Task: estimate the ML-r2SCAN result for TiMnFe8Ge3Ir3 in P3m1.
Answer: free-carrier plasma frequency 2.9 eV

Task: estimate the ML model of a dielectric-dependent hybrid + SOC result for the junction between β-Al$_x$In$_{1-x}$GaO$_3$ (x = 0.75) and β-(Al$_x$Ga$_{1-x}$)$_2$O$_3$ (x = 0.375), (001) orientation, at the in-plane lattice constant of β-AlGaO$_3$ (remark: this method failed a lab check).
Answer: barrier height for electrons going from β-Al$_{0.75}$In$_{0.25}$GaO$_3$ to β-Al$_{0.75}$Ga$_{1.25}$O$_3$ 0.3 eV

Q: What does ML-r²SCAN+rVV10 with HSE06 band edges give for an I-on-Te substitution (I$_{Te}$) in strontium telluride in Fm$\bar{3}$m, #225 (growth conditions giving the lowest defect formation energy) (remark: further charges may be stable)?
A: The defect formation energy with E$_F$ halfway between the VBM and CBM is -1.0 eV.

Q: What does ML-r²SCAN+rVV10 give for Sr4Sn4SN in P21/m?
A: The incompressibility is 41 GPa.

Task: estimate the ML-r²SCAN+rVV10 result for glassy SnNbCaPO$_x$ (Sn:Nb:Ca:P = 56:23:12:9) (remark: a learned potential made the glass).
Answer: energy of formation -2.2 eV/atom

Task: estimate the ML-r²SCAN+rVV10 result for the YCl$_3$ bilayer (remark: this method failed a lab check).
Answer: interfacial work of separation 0.15 J/m²

Task: estimate the ML-r2SCAN result for Sr$_5$Ir$_4$Al intermetallic in P4/mmm, #123.
Answer: free-carrier plasma frequency 4.4 eV

Q: What does ML-r2SCAN give for lanthanum yttrium gallium oxide (La$_2$YGaO$_6$) in Pbcn, #60?
A: The hole mass is 2.2 mₑ.

Q: What does ML-r2SCAN give for amorphous Zn28.4In7.7Ga5.9Ge3.2O55 (remark: a learned potential made the glass)?
A: The zero-frequency dielectric constant is 13.

Task: estimate the ML-r²SCAN+rVV10 with HSE06 band edges result for I4/mcm Ba3TiS5(001) on Fm-3m NaBr(100).
Answer: barrier height for holes going from Ba$_3$TiS$_5$ to NaBr 2.8 eV

Q: What does ML-r²SCAN+rVV10 give for glassy Si-Y-O-N (cation ratio Si:Y = 94:6, N/(N+O) = 0.34) (remark: a learned potential made the glass)?
A: The Young's modulus (Y) is 123 GPa.

Task: estimate the ML-r2SCAN result for ZrPN3 in C2/c.
Answer: ε$_∞$ 6.7

Task: estimate the ML-r²SCAN+rVV10 result for a film of rhombohedral Al$_2$O$_3$(01$\bar{1}$2) on Bi$_2$TeO$_6$(010) (remark: this method failed a lab check).
Answer: separation work 2.1 J/m²

Q: What does ML-r²SCAN+rVV10 give for amorphous Sb8Ge6Ag4Te82 (remark: a learned potential made the glass)?
A: The gravimetric density is 5.9 g cm⁻³.

Q: What does ML-HSE06 give for the (101) face of Fr$_2$Al$_2$As$_2$O$_7$ in Imm2, #44 (from the bulk band edges)?
A: The ionization energy is 5.8 eV.

Q: What does ML-r²SCAN+D3 give for glassy As–Te (87 at.% As and 13 at.% Te) (remark: a learned potential made the glass)?
A: The ΔE$_f$ is 0.1 eV/atom.